Machine-learning estimates, not calculations

- M'-GdTaO4(010)/trigonal La2O3(0001) junction: ML-estimated r2SCAN+rVV10 work of separation W_sep 1.36 J/m^2
- Fm-3m NaBr(110) on P21/c SrBiO3(011): ML-estimated r2SCAN+rVV10 work of separation W_sep 0.55 J/m^2
- Ce(001)/Sr-ended SrMoO3(001) interface: ML-estimated r2SCAN+rVV10 (remark: this method has passed no lab check, and failed one on pairs that react) work of separation W_sep 1.38 J/m^2
- cubic MgAl2O4(100)/orthorhombic PdS2(001) junction: ML-estimated r2SCAN+rVV10 work of separation W_sep 0.51 J/m^2
- hexagonal Zr5Si3(10-11)/TiSi2(111) (Fddd) junction: ML-estimated r2SCAN+rVV10 work of separation W_sep 3.11 J/m^2
- fluorite CaF2(111)/rock-salt NaH(100) junction: ML-estimated r2SCAN+rVV10 work of separation W_sep 0.43 J/m^2
- P4/mmm FePt(101) on P213 CoSi(100): ML-estimated r2SCAN+rVV10 work of separation W_sep 3.4 J/m^2
- cubic Si(110)/cubic MgSe2(110) junction: ML-estimated r2SCAN+rVV10 work of separation W_sep 1.68 J/m^2
- cubic ZrRh3(110)/orthorhombic V2MoO8(010) junction: ML-estimated r2SCAN+rVV10 (remark: this method failed a lab check: work of separation) work of separation W_sep 3.06 J/m^2
- AlB2-type YSi2(11-20)/tetragonal Sn(110) junction: ML-estimated r2SCAN+rVV10 work of separation W_sep 1.17 J/m^2
- orthorhombic ScAlO3(001)/orthorhombic GdAlO3(001) junction: ML-estimated r2SCAN+rVV10 work of separation W_sep 3.93 J/m^2
- C40 TaGe2(0001)/rhombohedral NaNO3(0001) junction: ML-estimated r2SCAN+rVV10 (remark: this method failed a lab check: work of separation) work of separation W_sep 1.83 J/m^2
- V(110)/B-ended HfB2(0001) interface: ML-estimated r2SCAN+rVV10 (remark: this method has passed no lab check, and failed one on pairs that react) work of separation W_sep 6.69 J/m^2
- Im-3m V(100) on R-3m NaScO2(10-14): ML-estimated r2SCAN+rVV10 (remark: this method failed a lab check: work of separation) work of separation W_sep 1.12 J/m^2
- cubic Nb3Sn(111)/CsCl-type YbPd(111) junction: ML-estimated r2SCAN+rVV10 work of separation W_sep 2.96 J/m^2
- α-Pt2Si(100)/orthorhombic LiC(011) junction: ML-estimated r2SCAN+rVV10 (remark: this method failed a lab check: work of separation) work of separation W_sep 1.31 J/m^2